These calculated values have been blurred a little, so none is exact

With approximate HSE06, we obtain for Mg incorporated on the Si sublattice neighboring a H interstitial defect in α-quartz SiO2 (remark: Mg_Si–H_i(-3) is lower with its parts further apart; the host may rearrange around Mg_Si–H_i(-3); Mg_Si–H_i(-3) may not be converged) a binding energy (positive if they attract) (Mg_Si(-2) + H_i(-1) → Mg_Si–H_i(-3)) of -1.28 eV.

Calculations on Al on Ge's site next to As on Ge's site in diamond-cubic Ge (space group Fd-3m) with approximate HSE06 yield a binding energy (positive if they attract) (Fermi level at the valence band's top) of 0.5 eV.

With approximate HSE06, we obtain for S on As's site next to Se on As's site in zinc-blende GaAs (space group F-43m) (remark: the host may rearrange around S_As–Se_As(0)) a binding energy (positive if they attract) (between neutral defects) of 0.42 eV.

Calculations on N incorporated on the O sublattice neighboring N incorporated on the O sublattice in hexagonal La2O3 with approximate HSE06 (remark: the host may rearrange around N_O–N_O(+8); N_O–N_O(+8) may not be converged; N_O(+4) may not be converged; a level of N_O–N_O may be missing) yield a binding energy (positive if they attract) (N_O(+4) + N_O(+4) → N_O–N_O(+8)) of -1.08 eV.

Calculations on Cd on Ga's site next to a vacancy of Ga in wurtzite GaN (space group P63mc) with approximate HSE06 (remark: Cd_Ga–v_Ga(0) can rearrange into a lower defect; the host may rearrange around Cd_Ga–v_Ga(0); Cd_Ga–v_Ga can rearrange into a lower defect) yield a binding energy (positive if they attract) (between neutral defects) of 1.23 eV.

Calculations on Y incorporated on the Hf sublattice neighboring Y incorporated on the Hf sublattice in HfZrO4 (space group No. 7) (atomically ordered alloy) with approximate HSE06 yield a binding energy (positive if they attract) (between neutral defects) of 0.16 eV.

With approximate HSE06, we obtain for F incorporated on the O sublattice neighboring a H interstitial defect in HfO2 (space group No. 29) a binding energy (positive if they attract) (between neutral defects) of 3.48 eV.

Calculations on Al incorporated on the Zr sublattice neighboring Ta incorporated on the Zr sublattice in m-ZrO2 with approximate HSE06 yield a binding energy (positive if they attract) (between neutral defects) of 3.75 eV.

With approximate HSE06, we obtain for N incorporated on the Te sublattice neighboring a H interstitial defect in ZnTe (remark: the host may rearrange around N_Te–H_i(-2)) a binding energy (positive if they attract) (Fermi level at the conduction band's bottom) of 0.63 eV.

Calculations on Al incorporated on the Ga sublattice neighboring Zn incorporated on the Ga sublattice in β-Ga2O3 (space group No. 12) with approximate HSE06 yield a binding energy (positive if they attract) (Al_Ga(0) + Zn_Ga(0) → Al_Ga–Zn_Ga(0)) of -0.14 eV.

Calculations on In incorporated on the Zn sublattice neighboring the Zn vacancy in ZnO with approximate HSE06 yield a binding energy (positive if they attract) (In_Zn(+1) + v_Zn(-1) → In_Zn–v_Zn(0)) of 0.7 eV.

With approximate HSE06, we obtain for Ta incorporated on the Sn sublattice neighboring Zn incorporated on the Sn sublattice in cassiterite (SnO2) a binding energy (positive if they attract) (Ta_Sn(+1) + Zn_Sn(0) → Ta_Sn–Zn_Sn(+1)) of 0.08 eV.

Calculations on Si on Sc's site next to a vacancy of Sc in cubic Sc2O3 (space group Ia-3) with approximate HSE06 yield a binding energy (positive if they attract) (between neutral defects) of 4.3 eV.

Calculations on Be incorporated on the In sublattice neighboring the In vacancy in InP with approximate HSE06 (remark: Be_In–v_In(0) can rearrange into a lower defect; the host may rearrange around Be_In–v_In(0); Be_In–v_In can rearrange into a lower defect; v_In(0) can rearrange into a lower defect; the host may rearrange around v_In(0); v_In can rearrange into a lower defect) yield a binding energy (positive if they attract) (between neutral defects) of 1.78 eV.

Calculations on the N vacancy neighboring a H interstitial defect in AlN with approximate HSE06 (remark: the atom fills the vacancy) yield a binding energy (positive if they attract) (v_N(+1) + H_i(+1) → v_N–H_i(+2)) of 1.6 eV.

Calculations on Ga incorporated on the Mg sublattice neighboring the Mg vacancy in MgO with approximate HSE06 yield a binding energy (positive if they attract) (Ga_Mg(+1) + v_Mg(-1) → Ga_Mg–v_Mg(0)) of 0.87 eV.

With approximate HSE06, we obtain for a P-vacancy complex in Si a binding energy (positive if they attract) (P_Si(+1) + v_Si(-1) → P_Si–v_Si(0)) of 1.5 eV.

Calculations on a Ga antisite on the Sb site neighboring a Ga antisite on the Sb site in GaSb with approximate HSE06 (remark: Ga_Sb(-1) may not be converged) yield a binding energy (positive if they attract) (Ga_Sb(-1) + Ga_Sb(-1) → Ga_Sb–Ga_Sb(-2)) of 0.11 eV.

Calculations on a C antisite on the Si site neighboring a N interstitial defect in 4H-SiC (space group No. 186) with approximate HSE06 (remark: C_Si–N_i(-1) can rearrange into a lower defect; C_Si–N_i can rearrange into a lower defect; N_i can rearrange into a lower defect) yield a binding energy (positive if they attract) (Fermi level at the conduction band's bottom) of 1.61 eV.

Calculations on Mg incorporated on the Al sublattice neighboring N incorporated on the O sublattice in corundum (Al2O3) with approximate HSE06 (remark: Mg_Al–N_O(+4) can rearrange into a lower defect; Mg_Al–N_O(+4) may not be converged) yield a binding energy (positive if they attract) (Mg_Al(+1) + N_O(+3) → Mg_Al–N_O(+4)) of 1.89 eV.

With approximate HSE06, we obtain for Al incorporated on the Si sublattice neighboring a Si antisite on the Hf site in hafnon (HfSiO4) (remark: Al_Si–Si_Hf(+1) can rearrange into a lower defect; Al_Si–Si_Hf can rearrange into a lower defect; the host may rearrange around Al_Si–Si_Hf(+1)) a binding energy (positive if they attract) (Al_Si(0) + Si_Hf(+1) → Al_Si–Si_Hf(+1)) of 1.16 eV.

Calculations on Cl incorporated on the O sublattice neighboring a H interstitial defect in cuprite (Cu2O) with approximate HSE06 yield a binding energy (positive if they attract) (Cl_O(+1) + H_i(0) → Cl_O–H_i(+1)) of 0.53 eV.

With approximate HSE06, we obtain for Be on B's site next to C on B's site in BN (space group F-43m) a binding energy (positive if they attract) (between neutral defects) of 5.91 eV.